Calculated results with some random noise added

{"formula": "Sc2O3", "sg": "Ia-3", "case": "C migration by the interstitial mechanism, bixbyite, charge -2", "xc": "approximate r2SCAN", "energy barrier for three-dimensional migration [eV]": 2.13}
{"formula": "CdTe", "sg": "F-43m", "case": "Ni migration by the interstitial mechanism, zinc-blende, charge +1, unpaired electrons: 1", "xc": "approximate r2SCAN", "remark": "The search reached its limit of time before it had tried every likely hop, so a lower path is likelier than usual", "energy barrier for three-dimensional migration [eV]": 0.59}
{"formula": "ZrO2", "sg": "P21/c", "case": "S migration by the interstitial mechanism, monoclinic, charge -2", "xc": "approximate r2SCAN", "remark": "r2SCAN's barrier changed by +0.90 eV from the smaller supercell to the larger, so it may not be converged in the cell's size; The r2SCAN search in 240 sites also met a path whose top is at only about 1.1 eV", "barrier to migration along the (1 0 0) plane [eV]": 2.16}
{"formula": "BN", "sg": "P63/mmc", "case": "S_i migration, hexagonal, 2- charge state", "xc": "approximate r2SCAN", "barrier to migration along the (0 0 1) plane [eV]": 1.07}
{"formula": "GeO2", "sg": "P3121", "case": "Li_i migration, α-quartz, 1+ charge state", "xc": "approximate r2SCAN", "migration barrier along [0 0 1] [eV]": 0.08}
{"formula": "C", "sg": "Fd-3m", "case": "Mn migration by the interstitial mechanism, diamond-cubic, charge +1", "xc": "approximate r2SCAN", "energy barrier for three-dimensional migration [eV]": 2.56}
{"formula": "SiC", "sg": "F-43m", "case": "B_i migration, 3C, 1+ charge state", "xc": "approximate r2SCAN", "remark": "The lowest form's or the saddle's largest moves, in the smaller cell and then in HSE06, add up to over 0.8 Å, so HSE06's value is less sure", "energy barrier for three-dimensional migration [eV]": 0.78}
{"formula": "Al2O3", "sg": "C2/m", "case": "Cl_i migration, θ-phase, 1+ charge state", "xc": "approximate HSE06", "migration barrier along [0 1 0] [eV]": 0.36}
{"formula": "ordered In0.5Ga0.5As", "sg": "P-4m2", "case": "He_i migration, ordered zinc-blende, neutral charge state", "xc": "approximate r2SCAN", "barrier to migration along the (0 0 1) plane [eV]": 0.53}
{"formula": "HfO2", "sg": "P21/c", "case": "Ti_i migration, monoclinic, 4+ charge state", "xc": "approximate r2SCAN", "migration barrier along [1 0 1] [eV]": 2.73}
{"formula": "Rh", "case": "diffusion of Rh-site Cr via Rh vacancies", "xc": "approximate r2SCAN", "energy barrier for three-dimensional migration [eV]": 1.96}
{"formula": "SnO2", "sg": "P42/mnm", "case": "Co_i migration, rutile, 2+ charge state, unpaired electrons: 3", "xc": "approximate HSE06", "migration barrier along [0 0 1] [eV]": 0.29}
{"formula": "YF3", "sg": "Pnma", "case": "H_i migration, orthorhombic, 1- charge state", "xc": "approximate r2SCAN", "energy barrier for three-dimensional migration [eV]": 0.11}
{"formula": "Si3N4", "sg": "P63/m", "case": "Ag migration by the interstitial mechanism, β-phase, charge 0, unpaired electrons: 1", "xc": "approximate r2SCAN", "migration barrier along [0 0 1] [eV]": 0.06}
{"formula": "Ga2O3", "sg": "C2/m", "case": "Sn migration by the interstitial mechanism, β-phase, charge +2", "xc": "approximate r2SCAN", "migration barrier along [0 1 0] [eV]": 1.13}